ML estimates for known or invented materials:

With ML-RPBE, we obtain for the (210) surface of Na2AlCrO4 in P2/m a C adsorption energy (RPBE) of 4.46 eV.

Calculations on TiGa12(0001) surface in R-3 with ML-r2SCAN yield a DFT-r2SCAN COOH adsorption energy of -0.57 eV.

With ML-r2SCAN, we obtain for Cs6AuCd(100) surface in Amm2 a DFT-r2SCAN NH3 adsorption energy of -0.49 eV.

Calculations on V3O(110) surface in Pm-3n with an ML model of the study of adsorption in HSE06 (starting from r2SCAN+rVV10's structures) yield an adsorption energy E_ads of O at the HSE06 level of -2.70 eV.

Calculations on PdSbAl(100) surface in P213 with an ML model of the study of adsorption in HSE06 (starting from r2SCAN's structures) yield an energy of adsorption of OH from the Heyd–Scuseria–Ernzerhof (HSE06) functional of -0.86 eV.

With ML-RPBE, we obtain for TiSi15C16(110) surface in I-43m a C adsorption energy (RPBE) of 2.28 eV.

With ML-r2SCAN, we obtain for Sc3Cu2W2O5(110) surface in P4132 an adsorption energy E_ads of H at the r2SCAN level of -0.99 eV.

With an ML model of the study of adsorption in HSE06 (starting from r2SCAN's structures), we obtain for TaV4Mn5(111) surface in P4/mmm an energy of adsorption of CO from the Heyd–Scuseria–Ernzerhof (HSE06) functional of -2.34 eV.

Calculations on the (110) surface of HfZrAl4 in F-43m with ML-r2SCAN yield an adsorption energy E_ads of F at the r2SCAN level of -2.24 eV.

With ML-RPBE, we obtain for Ni4AuGe3(113) surface in P4/mmm a H adsorption energy (RPBE) of -0.26 eV.

Calculations on Mg2Fe2Tc2O9(0001) surface in P-3c1 with an ML model of the study of adsorption in HSE06 (starting from r2SCAN's structures) yield an energy of adsorption of OH from the Heyd–Scuseria–Ernzerhof (HSE06) functional of 0.60 eV.

With an ML model of the study of adsorption in HSE06+D4 (starting from r2SCAN's structures), we obtain for BaSb3Pd5Pt6Au6(11-22) surface in P6/mmm a HSE06-D4 adsorption energy of CO of -2.10 eV.

Calculations on MgZr2N3(100) surface in I4/mmm with an ML model of the study of adsorption in HSE06+D4 (starting from r2SCAN's structures) yield a H* adsorption energy ΔE_ads (hybrid DFT, HSE06+D4) of -0.01 eV.

With ML-RPBE, we obtain for RhIrAs(331) surface in F-43m a H adsorption energy (RPBE) of -0.36 eV.

Calculations on the (11-20) surface of Bi3Tl2SeS in R3m with ML-RPBE yield a C adsorption energy (RPBE) of 4.33 eV.

With ML-RPBE, we obtain for pyrite-type OsSe2(100) surface a RPBE Ead(OH) of 0.48 eV.